Estimates, from a fitted model

Columns: ML-estimated high-frequency dielectric constant; ML-estimated highest Raman-active frequency [wavenumbers]; ML-estimated bandgap [eV]; ML-estimated thermal conductivity [W m⁻¹ K⁻¹]; ML-estimated static dielectric constant
monoclinic AlTlS2 (C2/c) is 5.8 508 2.7 1.14 23.0
Ge2Sb2Te4S is 32.2 231 0.65 0.497 112
Tl3NbS4 is 6.7 414 2.2 0.447 19.5
CeTiDy2O7 is 4.48 750 2.7 2.01 25.1
Al12Mg2Ba2O22 is 2.69 961 6.6 3.45 9.3
Cs2Cr4O9 is 4.48 818 0.9 2.54 10.0
GaCa3N3 is 5.5 672 1.8 4.28 13.2
trigonal W2FeRbO8 (P-3m1) is 3.49 1007 2.6 2.51 9.3
RbAlS2 is 3.54 507 4.6 1.66 7.4
InAlTe2Se is 7.2 390 1.6 0.82 11.4
NiPdBr6 is 7.3 255 0.9 1.10 8.2
Na3Al8B4Rh3O24 is 3.19 1177 3.0 3.59 7.5
CoSrI2Br2 is 3.90 246 2.9 0.64 7.1
CaGe4PbO10 is 3.59 896 4.1 1.79 18.7
AuLaCaO4 is 4.80 633 2.4 2.46 15.2
PrBSe3 is 7.1 721 2.0 1.26 14.9
CaLiF3 is 2.09 431 11.5 3.76 11.2
Rb2Se2O7 is 2.46 940 4.7 1.23 5.9
SnReTeO6 is 5.0 836 2.3 3.32 17.2
I4/mmm Sm2CdO4 is 4.22 577 3.8 2.67 18.8
GdNa3KBr7 is 2.88 210 4.6 0.67 6.5
GeIn12O20 is 4.03 737 3.8 4.99 14.7
ZrH4 is 7.3 1705 2.6 14.0 19.2
cubic Cr2Ga0.72Cu0.28S4 (Fd-3m) is 8.7 412 1.4 2.63 11.8